Estimates only: a machine-learned model predicted what each named method would give, and no value below is a calculation or measurement. Some random noise has been added.

Evaluating the pair stabilization energy (energy saved by combining two neutral defects into a neutral complex) for Si2N2O containing one P atom in place of a host O atom and substitutional Li on the N site as nearest neighbours with estimated HSE06 gives 1.7 eV.
For a system consisting of a complex of one Ga atom in place of a host Si atom and an interstitial O atom at nearest-neighbour separation in SiGe (F-43m), the estimated HSE06 neutral complex binding energy is 0.38 eV.
Evaluating the defect-pair binding energy for the Ti-on-Si substitution in the first coordination shell of substitutional Sr on the Si site in Si (remark: all defects neutral) with estimated HSE06 gives 2.8 eV.
Property: overall binding energy; system: the C2AlV cluster in Si (Fd-3m) (remark: all defects neutral); estimated HSE06 value: 1.79 eV.
If estimated r2SCAN is used for an interstitial Ru atom at the junction of Mo (bcc) and Si(110) (remark: an idealized interface), the resulting bulk-to-interface segregation energy is -2.6 eV.
Applied to In(101) on ZrSi2(001) (C49 structure) with Cr at 5.5 atoms per nm² between them (remark: this method has passed no lab check, and failed one on pairs that react), estimated r2SCAN+rVV10 gives the separation energy per unit area (after relaxation, impurity kept on the side that minimizes the energy) as 1.80 J/m2.
The estimated r2SCAN data give the interface segregation energy for the H interstitial in the interfacial region of Nb5Si3 (relaxed from COD 1528784)/Ge(111) (remark: an idealized interface) as -1.90 eV.
Here the relaxed work of separation (impurity left on the energetically preferred surface) for a film of Mo(110) on TaN-ended Ta2N(11-21) (ε-Fe2N structure) with an amount of N equivalent to 1/3 ML at the interface (remark: not checked against measurements) is given by estimated r2SCAN as 3.9 J/m2.
Checked the estimated r2SCAN interface segregation energy for interstitial Co located at the SiGe(001)/Hf2Si boundary (remark: an idealized interface) and got -2.55 eV.
This section concerns a complex of O at a site normally held by Si and Hf substituting for Si at nearest-neighbour separation in silicon, whose binding energy (neutral pair relative to its separate neutral parts, positive if bound) in estimated HSE06 is 3.0 eV.
Applied to the Bi(0001)/Mo-ended cubic perovskite-type SrMoO3(001) boundary decorated with O at 2.7 atoms per nm² (remark: not checked against measurements), estimated r2SCAN gives the work of separation (relaxed separated slabs minus the joined interface, per unit area, with the impurity on its preferred side) as 0.3 J/m².
